Machine-learning estimates, not calculations

{"compound": "4H-SiC", "system": "complex formed by Ni at an interstitial site and Ga substituting for C (Ni(i)–Ga(C))", "method": "surrogate HSE06 hybrid DFT", "remark": "shallow levels aren't counted", "transition level below conduction band (+2/+1) [eV]": 2.95}